- (PH4)2CdCl4·2H2O [P4_2/mnm]: ML-r2SCAN+rVV10 average electron effective mass 0.64 m_e